Provenance: each value below was estimated by a machine-learned model emulating the named method, and none was calculated or measured. Some random noise has been added.

Surrogate HSE puts the Eb (isolated defects minus complex) for neutral defects for the nickel-oxygen pair (Ni_Zn–O_S) in zinc-blende ZnS (F-43m, no. 216) at about 0.5 eV.
The surrogate HSE functional places the binding energy E_b (neutral defects, energy cost of separating the pair) for the H_Se–W_i pair in ZnSe at 1.9 eV.
In surrogate HSE, the complex binding energy for neutral pair from neutral constituents (energy released on pairing) associated with the Br$_\text{N}$-Te$_\text{N}$ complex in alpha-gallium(III) nitride is 0.4 eV.
What does surrogate HSE give for the binding energy (> 0 is attractive) for neutral pair from neutral constituents of a lithium–silver defect pair (Liᵢ–Agᵢ) in aluminum nitride? 1.6 eV.
The table lists the surrogate HSE binding energy (positive if they attract) (between neutral defects) for Pd on Hf's site next to interstitial Ag in HfZrO4 (Pc, an ordered alloy) as about 5.4 eV.
If surrogate HSE is used for Mn on La's site next to interstitial S in rhombohedral LaAlO3 (R-3c), the resulting complex binding energy (energy released on pairing) for neutral pair from neutral constituents is about 4.1 eV.
Surrogate HSE predicts the pairing energy (isolated neutral defects minus neutral pair, positive if bound) for an adsorbed Al atom immediately neighbouring the B-on-Te substitution in single-layer MoTe2 to be about 1.5 eV.
If surrogate HSE is used for the sodium–fluorine complex (NaAl–FO) in alpha-Al2O3 (R-3c, rhombohedral), the resulting binding energy (positive if they attract) (between neutral defects) is 7.3 eV.
